Estimated by a model fitted to DFT

The first-neighbour pair formed by interstitial F and Cu at an interstitial site in zinc-blende GaP (space group F-43m) was studied in surrogate HSE06, where its fixed-charge binding energy for Cu_i(+1) + F_i(-1) → Cu_i–F_i(0) equals 0.69 eV.
Within estimated HSE06, substitutional Si on the P sublattice next to a Te_P substitution in zinc-blende InP is found to have a stabilization energy of the pair in Si_P(-1) + Te_P(+1) → Si_P–Te_P(0) of 0.26 eV.
An arsenic atom occupying an oxygen site next to a nickel atom at an interstitial site in bixbyite In2O3 was studied in ML-predicted HSE06, where its energy released by the reaction As_O(-1) + Ni_i(+2) → As_O–Ni_i(+1) equals 1.41 eV.
Within ML-DFT-HSE06, a defect pair of a lithium interstitial and a vanadium interstitial in c-Si is found to have a pairing energy (positive means attraction) for (Li$_\text{i}$-vanadium$_\text{i}$)[0] formed from Li$_\text{i}$[+1] + vanadium$_\text{i}$[0] + e⁻ of 0.65 eV.
Cd at a site normally held by Al as a nearest neighbour of Ga at a site normally held by Al in wurtzite AlN (space group P63mc) was studied in estimated HSE06, where its binding energy (attraction positive) for Cd_Al(+1) + Ga_Al(0) → Cd_Al–Ga_Al(+1) equals 0.04 eV.
The nearest-neighbour configuration of a single Sb atom replacing C and the Be-on-Si substitution in 3C-SiC was studied in ML-estimated HSE06, where its energy lowering upon pairing, Be_Si(-1) + Sb_C(+1) → Be_Si–Sb_C(0) equals 1.97 eV.
The first-neighbour pair formed by the Al vacancy and one B atom in place of a host Al atom in zinc-blende AlAs was studied in ML-predicted HSE06, where its binding energy, neutral complex from neutral partners equals 0.1 eV.
A complex of In in place of one Mo atom and N in place of one S atom in bulk 2H-MoS2 was studied in estimated HSE06, where its binding energy (positive if they attract) (Fermi level at the conduction band's bottom) equals -0.73 eV.
Bismuth replacing a carbon atom paired with a hydrogen interstitial in C (space group Fd-3m) was studied in ML-HSE06, where its pair binding energy for a Fermi level at the conduction band's bottom equals -0.33 eV.
One Se atom in place of a host N atom and C occupying one N site side by side in wurtzite GaN was studied in ML-predicted HSE06, where its binding energy (positive if they attract) (C_N(0) + Se_N(+1) → C_N–Se_N(+1)) equals 0.27 eV.
A complex of Re substituting for Ga and a single O vacancy at nearest-neighbour separation in β-Ga2O3 (space group C2/m) was studied in surrogate HSE06, where its binding energy at E_F = the host's own trapped hole's level equals -2.61 eV.
Interstitial cobalt beside phosphorus on the germanium site in zinc-blende SiGe (an ordered alloy) was studied in ML-estimated HSE06, where its binding energy (positive if they attract) (P_Ge(+1) + Co_i(0) + e⁻ → P_Ge–Co_i(0)) equals 0.34 eV.
Mn on Si's site next to W on Hf's site in hafnon, HfSiO4 was studied in estimated HSE06, where its pair binding energy (Mn_Si(-1) + W_Hf(0) → Mn_Si–W_Hf(-1)) equals 1.12 eV.
A nearest-neighbor pair of Sn at a Ga site and substitutional F on the As sublattice in zinc-blende GaAs (space group F-43m) was studied in estimated HSE06, where its binding energy of the complex formed via F_As(-2) + Sn_Ga(+1) → F_As–Sn_Ga(-1) equals 1.49 eV.
Within ML-predicted HSE06, La at a site normally held by Zr immediately neighbouring C substituting for Zr in monoclinic ZrO2 (space group P21/c) is found to have a binding energy (positive if they attract) (C_Zr(+3) + La_Zr(0) → C_Zr–La_Zr(+3)) of 1.25 eV.
Within ML-predicted HSE06, Be on Zn's site next to interstitial Cu in wurtzite ZnO is found to have a binding energy (positive if they attract) (between neutral defects) of 0.4 eV.
The Fe_Hf-Ge_Hf pair in HfZrO4 (space group Pc) (an ordered alloy) was studied in ML-predicted HSE06, where its fixed-charge binding energy (q = -1) equals 0.13 eV.
Within surrogate HSE06, a Fe interstitial next to a Ga atom at an interstitial site in InGaZnO4 (space group P2/m) (an ordered alloy) is found to have a charge-neutral pair binding energy of 0.52 eV.
C on N's site next to Se on N's site in β-Si3N4 was studied in surrogate HSE06, where its binding energy with the Fermi level at the conduction band's bottom equals -0.24 eV.
The P_Mg-V_O pair in rock-salt MgO was studied in estimated HSE06, where its binding energy (positive if they attract) (between neutral defects) equals 1.04 eV.
K on Si's site next to interstitial Cu in α-quartz SiO2 (space group P3221) was studied in ML-HSE06, where its binding energy associated with K_Si(-1) + Cu_i(+1) → K_Si–Cu_i(0) equals 3.01 eV.
Hf on Si's site next to S on N's site in Si2N2O (space group Cmc21) was studied in ML-predicted HSE06, where its stabilization energy of the pair in Hf_Si(0) + S_N(-1) → Hf_Si–S_N(-1) equals 0.86 eV.
A zirconium atom occupying a hafnium site paired with an iron atom at an interstitial site in monoclinic HfO2 was studied in estimated HSE06, where its binding energy in the neutral charge state equals 0.08 eV.
The first-neighbour pair formed by the C_Ge substitutional defect and the H_i defect in α-quartz GeO2 (space group P3121) was studied in ML-estimated HSE06, where its binding energy when E_F lies at the conduction band's bottom equals 1.66 eV.